Machine-learning estimates, not calculations

Task: estimate the ML-predicted HSE06 result for Co migration by the interstitial mechanism in ZrO2 (P42/nmc) (tetragonal, charge +3).
Answer: migration barrier 2.61 eV

Q: What does estimated HSE06 give for the (Sr(Ga) + Ag(Ga)) complex in α-gallium nitride?
A: The association energy (positive means attraction) for Ag(Ga)′ + Sr(Ga)′ → (Ag(Ga)–Sr(Ga))′′ is -0.13 eV.

Q: What does estimated HSE06 give for the (V(Si) + N(O)) complex in α-quartz silica (No. 154) (remark: shallow levels aren't counted)?
A: The (3−/5−) charge transition level above the VBM is 7.15 eV.

Task: estimate the ML-estimated r²SCAN result for Nb migration by the vacancy mechanism in SiC (F-43m) (3C, on Si's site, paired with a vacancy of Si, charge -1).
Answer: migration barrier 4.6 eV